Machine-learning estimates for materials that may not exist (not first-principles results)

crystal & space group & case & method & remark & result \\
\hline
CsLiBr2 & P4/nmm & - & ML-r2SCAN+rVV10 & - & estimated band gap 5.0 eV \\
monoclinic La₂₄Al₇RhO₄₈ & Cm & point defect Mn_Rh & ML-HSE06 & further charges may be stable & transition level above valence band (+1/0) 1.0 eV \\
Nb₃Ga/c-BN (001) & - & - & ML-r2SCAN with HSE06 band edges & this method failed a lab check & electron barrier 3.4 eV \\
Fm3̄m SrSe (100)/P4̄2₁m BaSe₃ (001) junction & - & - & ML-r2SCAN+rVV10 with HSE06 band edges & - & valence offset (film less substrate) 1.0 eV \\
orthorhombic SrAl₂Si₂ & Pnma & (100) slab & ML-r²SCAN & - & work function 2.7 eV \\
CuAl3PN5 & C2221 & - & ML-r2SCAN+rVV10 & - & shear modulus 126 GPa \\
β-Al₀.₇₅Ga₁.₂₅O₃–β-AlIn₀.₅Ga₀.₅O₃ heterointerface, (2̄01) orientation, at the in-plane lattice constant of β-Ga₂O₃ & - & - & an ML model of a dielectric-dependent hybrid with spin–orbit coupling & this method failed a lab check & hole barrier from the first layer into the second -0.3 eV \\
monoclinic Na₂Ga₂Te₃S & C2 & point defect V_Te & ML-HSE06 & further charges may be stable & transition level above valence band (0/-1) 1.8 eV \\
cubic In₃AlP₄ & P4̄3m & point defect P_In & ML-HSE06 & further charges may be stable & transition level above valence band (+1/0) 1.3 eV \\
SrGeO₃–NaNbO₃ heterointerface, (001) orientation, at the in-plane lattice constant of AgTaO₃ & - & - & an ML model of a dielectric-dependent hybrid with spin–orbit coupling & this method failed a lab check & hole barrier from the first layer into the second 0.3 eV \\
tetragonal CaNi₂O₄ & I4₁/a & - & ML-PBEsol & - & estimated band gap 0.0 eV \\
Np3S5 & P21/c & (010) surface, from the bulk band edges & ML-r2SCAN+rVV10 & - & ionization potential 4.9 eV \\
tetragonal BaRuO₃ & I4/mcm & interchange of one Ru atom and one Ba atom, charge: 0 & ML-r²SCAN & - & energy to exchange two nearby atoms 6.4 eV \\
hexagonal Hf₃Ni₃Zn₂ & P6₃/mcm & (112̄2) slab & ML-r²SCAN & - & adsorption energy of O by r2SCAN -3.0 eV \\
cubic CaS & Fm3̄m & S vacancy (V_S) diffusion, ion charge: -2, path: the easiest & ML-HSE06 on a learned potential's paths & - & migration barrier 2.0 eV \\
tetragonal Zr₂CBi & P4/mmm & - & ML-r²SCAN & without LO-TO splitting & highest zone-center phonon 540 cm-1 \\
monoclinic CaAl₂F₈ & C2/m & - & ML-r²SCAN & - & bulk modulus 81 GPa \\
VPd8Al2 & C2/m & - & ML-r²SCAN & - & formation energy -0.5 eV/atom \\
largely disordered Tl₃Pt gate on amorphous ZrO₂ & - & - & ML-r²SCAN & a learned potential made the glass; this method failed a lab check & effective work function 4.0 eV \\
cubic Mn & Fm3̄m & isolated Sc solute atom & ML-r²SCAN & - & heat of solution from its element 0.1 eV \\
Zn₀.₁₂₅Mg₀.₈₇₅Se₀.₈₇₅Te₀.₁₂₅–InP heterointerface, (001) orientation, at the in-plane lattice constant of InP & - & - & ML-HSE06 with spin–orbit coupling & this method failed a lab check & electron barrier from the first layer into the second -0.7 eV \\
Fm3̄m Au (111)/Pnma CaSnO₃ (001) & - & - & ML-r2SCAN+rVV10 with HSE06 band edges & this method failed a lab check & electron barrier 1.3 eV \\
rhombohedral Pr₂Rh₃Si & R3̄m & - & ML-r²SCAN & - & bulk modulus 141 GPa \\
monoclinic BaB₂O₄ & C2/c & - & ML-HSE06 & - & estimated band gap 6.7 eV \\
In0.0625Al0.9375Sb/AlAs0.0625Sb0.9375 on InAs(001) & - & - & ML-HSE06 with spin–orbit coupling & this method failed a lab check & hole barrier from the first layer into the second 0.1 eV \\
cubic CuNi & Pm3̄m & (310) slab & an ML model of the study of adsorption in HSE06+D4 (starting from r2SCAN's structures) & - & adsorption energy of H by HSE06+D4 -0.8 eV \\
Co9Se6S2 & Fm-3m & - & ML-r²SCAN & - & bulk modulus 82 GPa \\
cubic YScIn₂ & Fm3̄m & (100) slab & ML-PBEsol & - & work function 3.7 eV \\
amorphous MgAsS (atomic ratio Mg:As:S = 12:31:57) & - & - & ML-r2SCAN+D3 & a learned potential made the glass & estimated gap without tail states 2.1 eV \\
trigonal HgGe₄O₉ & P321 & point defect V_O, at the chemical potential limit most favorable to the defect & ML-r2SCAN with HSE06 band edges & further charges may be stable & formation energy with Fermi level in mid gap 0.7 eV \\
amorphous W₂₆.₉O₅₇.₇N₁₅.₃ & - & - & ML-r2SCAN with HSE06's shift & a learned potential made the glass; this method failed a lab check & estimated Tauc gap 3.4 eV \\
monoclinic Ca₂Zn₃As₃P₄ & P2₁/c & - & ML-r2SCAN, quasi-harmonic to first order & - & mean linear thermal expansion at 300 K by r2SCAN 12 10⁻⁶/K \\